Properties predicted by machine learning:

| Compound | Symmetry | Case | Functional | Ionization energy [eV] |
|---|---|---|---|---|
| Zn2SiO4 | Fddd | (103) surface, from the bulk band edges | ML-HSE06 | 8.67 |
| SrMnP2O7 | P21/c | (010) surface, from the bulk band edges | ML-r2SCAN+U | 5.88 |
| cupric nitrate | P-1 | (001) surface plane, from the bulk band edges | ML-HSE06 | 8.84 |
| hafnium diselenide | P21/m | (100) surface plane, from the bulk band edges | ML-r2SCAN | 5.73 |
| Ti2N2BrF | P4mm | (101) surface plane, from the bulk band edges | ML-HSE06 | 6.71 |
| AlTe | Pnnm | (100) surface, from the bulk band edges | ML-r2SCAN+rVV10 | 5.25 |
| LiAg2VO4 | Pmn21 | (010) surface plane, from the bulk band edges | ML-HSE06 | 6.64 |
| BaB38N38 | P-1 | (010) surface plane, from the bulk band edges | ML-r2SCAN | 3.85 |
| iron(III) oxide-hydroxide | Pnma | (100) surface plane, from the bulk band edges | ML-r2SCAN+U | 6.89 |
| Bi3InS6 | P21/m | (10-1) surface plane, from the bulk band edges | ML-HSE06 | 5.91 |
| Ca3Mg6Bi2Te6 | Iba2 | (100) surface, from the bulk band edges | ML-r2SCAN+rVV10 | 4.46 |
| K2YbPa3I4Br12 | I4/mmm | (110) surface plane, from the bulk band edges | ML-r2SCAN+rVV10 | 4.79 |
| WOF3 | P212121 | (101) surface plane, from the bulk band edges | ML-r2SCAN+U | 7.72 |
| Ra2AuP | Fm-3m | (210) surface, from the bulk band edges | ML-r2SCAN | 2.96 |
| BaGe6N8 | Imm2 | (110) surface plane, from the bulk band edges | ML-HSE06 | 5.28 |
| Ca3V2Sn2F14 | Pc | (11-3) surface plane, from the bulk band edges | ML-r2SCAN | 4.26 |
| Ca2Sb2Se6 | P21/c | (011) surface, from the bulk band edges | ML-r2SCAN | 4.99 |
| K2TaF6 | P-3m1 | (01-11) surface plane, from the bulk band edges | ML-r2SCAN | 3.40 |
| scandium(III) oxide | R-3 | (10-11) surface plane, from the bulk band edges | ML-HSE06 | 7.29 |
| LaZnPO | P4/nmm | (103) surface plane, from the bulk band edges | ML-r2SCAN | 3.97 |
| BeGa4S7 | C2 | (22-1) surface plane, from the bulk band edges | ML-r2SCAN | 6.63 |
| Al2SF4 | P42/n | (210) surface plane, from the bulk band edges | ML-HSE06 | 8.58 |
| Cs3AlS3 | P21/c | (100) surface plane, from the bulk band edges | ML-HSE06 | 3.98 |
| C2H20CuAg2N6O22P6 | P-1 | (1-10) surface plane, from the bulk band edges | ML-HSE06 | 7.23 |